A fitted model's guesses for materials that may not exist.

Crystal & Method & Remark & Conduction-band offset ΔE$_c$ (barrier for electrons) [eV] \\
\hline
amorphous Ti0.9Si0.1O2 on 4H-SiC & ML-r2SCAN with hybrid band edges & a learned potential made the glass; this method failed a lab check & -0.2 \\
amorphous Nd1O1.09N0.27 on monolayer WSe2 & ML-r2SCAN with hybrid band edges & a learned potential made the glass; this method failed a lab check; 4f levels left out & 2.2 \\
GaN channel with an amorphous B$_{0.7}$Tb$_{0.3}$O$_{1.5}$ dielectric & ML-r2SCAN with hybrid band edges & a learned potential made the glass; this method failed a lab check; 4f levels left out & 3.4 \\
4H-SiC channel with an amorphous Al$_{0.9}$Ba$_{0.1}$O$_{1.45}$ dielectric & ML-r2SCAN with hybrid band edges & a learned potential made the glass; this method failed a lab check & 1.0 \\
Ge channel with an amorphous B$_{0.5}$Ga$_{0.5}$O$_{0.91}$N$_{0.39}$ dielectric & ML-r2SCAN with hybrid band edges & a learned potential made the glass; this method failed a lab check & 2.2 \\
1L WSe$_2$ channel with an amorphous Hf$_{0.4}$Zr$_{0.6}$O$_2$ dielectric & ML-r2SCAN with hybrid band edges & a learned potential made the glass; this method failed a lab check & 1.2 \\
amorphous Ti0.7Sc0.3O1.85 on 4H-SiC & ML-r2SCAN with hybrid band edges & a learned potential made the glass; this method failed a lab check & -0.3 \\
1L MoS$_2$ channel with an amorphous Ba$_{0.7}$Si$_{0.3}$O$_{1.3}$ dielectric & ML-r2SCAN with hybrid band edges & a learned potential made the glass; this method failed a lab check & 3.5 \\